In place of calculations or measurements, all entries below give a machine-learned model's estimate of what the named method would yield. Some random noise has been added.

For a vacant site bordered by two Sb and one Sn in substitutional positions in Si-I, the estimated HSE06 total complex binding energy (summed formation energies of the neutral constituents minus that of the neutral cluster) is 4.1 eV.
Property: binding energy (positive if they attract) (between neutral defects); system: the tellurium–platinum complex (Te$_{\mathrm{N}}$–Pt$_{\mathrm{Si}}$) in β-Si$_3$N$_4$; estimated HSE06 value: about 6.20 eV.
In this work, the binding energy (positive if they attract) (between neutral defects) for a complex of a W-for-Si substitution and an Au-for-Si substitution in 3C-carborundum (F-43m, #216) at the estimated HSE06 level is 1.4 eV.
For the complex formed by an Al-for-Ge substitution and Zr in an interstitial position (Al_Ge–Zr_i) in zinc-blende Si0.5Ge0.5 (ordered alloy phase), estimated HSE06 gives the binding energy (positive if they attract) (between neutral defects) as 1.46 eV.
Result for Rh(111) in contact with antifluorite-structured Li2O(111) across an interface containing an amount of Cl equivalent to 1/2 ML (remark: not checked against measurements), estimated r2SCAN level, relaxed work of separation (impurity left on the energetically preferred surface): 0.2 J/m^2.
Note on an overlayer of Au(111) on Pd-ended delafossite-structured PdCoO2(0001) with O at a dose of 4.2e14 cm^-2 at the buried interface (remark: this method has passed no lab check, and failed one on pairs that react): relaxed work of separation with estimated r2SCAN+rVV10 is 1.7 J/m^2.
